Estimates for ideal, clean interfaces

| formula | theory | remark | work of separation [J/m²] |
|---|---|---|---|
| Pm-3m HoRh(111) on P63/mmc Re(0001) | ML-r²SCAN+rVV10 | - | 3.89 |
| Ba₂ZrO₄(110) (I4/mmm) deposited on Si₂N₂O(100) (Cmc2₁) | ML-r²SCAN+rVV10 | - | 3.18 |
| Fm-3m Pt(111) on Fdd2 Ba3P4(010) | ML-r²SCAN+rVV10 | this method failed a lab check: work of separation | 2.03 |
| Cu(001) on LaGaO3(010) (orthorhombic perovskite structure) | ML-r²SCAN+rVV10 | this method failed a lab check: a work of adhesion's change between two substrates | 1.93 |